P63/m Si3N4 (11-20) on P42/mnm MgF2 (100)
functional: ML-r²SCAN+rVV10 with HSE06 band edges
E_v(Si3N4) - E_v(MgF2): 3.89 eV

P-3m1 Ge2Sb2Te5 (0001) on P-4m2 AlInP2 (100) [zincblende (110)]
functional: ML-r²SCAN+rVV10 with HSE06 band edges
E_v(Ge2Sb2Te5) - E_v(AlInP2): 0.65 eV

C2/c Nb2O5(001) on Fm-3m YN(100)
functional: ML-r²SCAN+rVV10 with HSE06 band edges
E_v(Nb2O5) - E_v(YN): -2.87 eV

Fm-3m SrF2(110) on P21 HfZrO4(001) [ferroelectric hafnia (100)]
functional: ML-r²SCAN+rVV10 with HSE06 band edges
E_v(SrF2) - E_v(HfZrO4): -2.21 eV